| Crystal | Space group | Method | Effective mass of holes in the a–b plane [mₑ] |
|---|---|---|---|
| Sr5Gd8Zn4O21 | I4/m | ML-r²SCAN | 3.3 |
| La3BaInS7 | P63 | ML-r²SCAN | 1.96 |
| NaCoInF6 | P42nm | ML-r2SCAN+U | 25.5 |
| Ca4SrTe5 | R-3m | ML-r2SCAN+rVV10 | 0.63 |
| K2LiRh3I12 | R-3m | ML-r²SCAN | 2.56 |
| HfMo2O8 | P-31c | ML-r2SCAN+rVV10 | 5.4 |
| K3TlCr2O8 | P-3m1 | ML-r²SCAN | 3.07 |
| Li6MoN4 | P42/nmc | ML-r²SCAN | 1.04 |
| SrYNpO6 | P-31c | ML-r²SCAN | 4.9 |
| Li2NbOF5 | I4mm | ML-r²SCAN | 6.6 |
| CaBiSeS2F7 | R3 | ML-r2SCAN+rVV10 | 5.8 |
| Li6TlCl12 | R-3 | ML-r²SCAN | 5.9 |
| RbKPbF6 | P-31c | ML-r²SCAN | 32 |
| KInHgP2 | I-4m2 | ML-r2SCAN+rVV10 | 0.51 |
| Cs2SeBr4 | I4/mmm | ML-r2SCAN+rVV10 | 7.0 |
| Rb2MgFeH6 | P-3m1 | ML-r²SCAN | 43 |
| Ba3CaP2N6 | P-3m1 | ML-r²SCAN | 0.73 |
| Ce2SeSO2 | P31m | ML-r²SCAN | 1.23 |
| CsLaO2 | R-3m | ML-r²SCAN | 2.05 |
| Cs2VBr2Cl4 | I4/mmm | ML-r2SCAN+U+rVV10 | 2.94 |
| Cs2AgAuBr6 | I4/mmm | ML-r2SCAN+rVV10 | 0.240 |
| Lu2TaMoO6 | R3 | ML-r2SCAN+U | 7.1 |
| Mg2GaAlS4 | I-42m | ML-r²SCAN | 1.24 |
| LiHgRhF6 | P312 | ML-r²SCAN | 10.5 |
| NaAgMn2Cl6 | R3 | ML-r2SCAN+U | 4.8 |
| Cs4ThSe4 | I-42m | ML-r2SCAN+rVV10 | 4.1 |
| RbNi(CN)2Cl | I4/mmm | ML-r²SCAN | 3.2 |
| MnZr(VO4)2 | I-4m2 | ML-r2SCAN+U | 4.3 |
| YGd(PO4)2 | I-4m2 | ML-r²SCAN | 2.94 |
| BiGaSCl4 | I-4 | ML-r2SCAN+rVV10 | 12.1 |
| Gd10H10Br6Cl9F5 | P3m1 | ML-r2SCAN+rVV10 | 3.8 |
| Ba3CaAs2N6 | P-3m1 | ML-r²SCAN | 0.87 |